Machine-learning estimates, not calculations

Task: estimate the estimated r²SCAN+rVV10 result for cubic Sr$_3$SnO(100) on top of cubic FeNi$_3$(110).
Answer: work of interfacial separation 2.28 J/m2

Q: What does estimated r²SCAN+rVV10 give for cubic thorium monophosphide (100) on top of hexagonal titanium monoselenide (10-10)?
A: The work of interfacial separation is 0.88 J/m2.

Q: What does estimated r²SCAN+rVV10 give for CuPd(110) bonded to Si-ended lanthanum oxyorthosilicate (010) (remark: this method failed a lab check: a work of adhesion's change between two substrates)?
A: The work of separation (WoS) is 0.97 J/m2.

Q: What does estimated r²SCAN+rVV10 give for cubic copper disulfide (100) on top of cubic CuAu$_3$(100)?
A: The work of interfacial separation is 1.56 J/m2.